Machine-learning estimates for known or invented materials.

| Formula | Symmetry | System | Functional | Thermal diffusivity of the lattice [mm²/s] |
|---|---|---|---|---|
| C<sub>2</sub>ZnTiO<sub>6</sub> | P2<sub>1</sub>/c | at 300 K | ML-r²SCAN | 1.25 |
| K<sub>2</sub>LiAlAs<sub>2</sub> | Cmce | at 300 K | ML-r2SCAN+rVV10 | 1.98 |
| DyInS2 | R-3m | at 300 K | ML-r2SCAN+rVV10 | 0.81 |
| Cu<sub>3</sub>AlGeS<sub>5</sub> | P2<sub>1</sub> | at 300 K | ML-r²SCAN | 2.85 |
| BaCa2(SiO3)2F2 | Cmcm | at 300 K | ML-r²SCAN | 1.19 |
| YZnSbS<sub>2</sub>O<sub>2</sub> | Pmn2<sub>1</sub> | at 300 K | ML-r2SCAN+rVV10 | 1.30 |
| Ca<sub>2</sub>ZnGe<sub>2</sub>O<sub>7</sub> | P-42<sub>1</sub>m | at 300 K | ML-r²SCAN | 0.47 |
| Gd<sub>2</sub>(SO<sub>3</sub>)<sub>3</sub> | Pnma | at 300 K | ML-r²SCAN | 0.68 |
| AgLiGa2O4 | P-6m2 | at 300 K | ML-r²SCAN | 6.8 |
| Cu2BBiSe4 | I-42m | at 300 K | ML-r²SCAN | 0.64 |
| Ba<sub>5</sub>SrMgTe<sub>7</sub>O<sub>4</sub> | P1 | at 300 K | ML-r²SCAN | 0.67 |
| MgCo2SnO6 | P1 | at 300 K | ML-r2SCAN+U | 6.0 |